Properties predicted by machine learning for possibly hypothetical materials (not first-principles results):

tetragonal RuTi3LaSrSb2 (P4/mmm, tetragonal) was studied in ML-r2SCAN, where its bulk modulus equals 73 GPa. Within ML-r2SCAN+rVV10 with HSE06 band edges, Fm-3m HfO2(110) on Pnma CaTiO3(001) is found to have a valence offset (film less substrate) of 0.64 eV. a-La0.5Si0.38Al0.12O1.69 was studied in ML-r2SCAN+rVV10 (remark: a learned potential made the glass), where its density equals 4.73 g/cm³. amorphous Si55Na26Ba10P9 oxide was studied in ML-r2SCAN with HSE06's shift (remark: a learned potential made the glass; this method failed a lab check), where its predicted Tauc gap equals 6.22 eV. Within ML-r2SCAN+rVV10 with HSE06 band edges, cubic Cu3VSe4(100) with a tetragonal CuBSe2(101) overlayer is found to have a valence offset (film less substrate) of 0.51 eV. a-Al0.39Si0.38Zr0.17Ti0.06O1.8 was studied in ML-r2SCAN+rVV10 (remark: a learned potential made the glass), where its density equals 3.20 g/cm³. The (041) surface of orthorhombic Pt5Mg2Si (Pbam, orthorhombic) was studied in ML-r2SCAN, where its work function equals 4.91 eV. hexagonal Ho(10-11) on a tetragonal Cu2WS4(001) substrate, coincidence cell 2 was studied in ML-r2SCAN+rVV10 (remark: this method failed a lab check), where its work of separation equals 2.18 J/m².